Estimates from a network trained on simulations for possibly hypothetical materials.

| crystal | theory | remark | Young's modulus [GPa] |
|---|---|---|---|
| amorphous In0.22As0.28Sb0.05Te0.45 | ML-r²SCAN+rVV10 | a learned potential made the glass | 25.9 |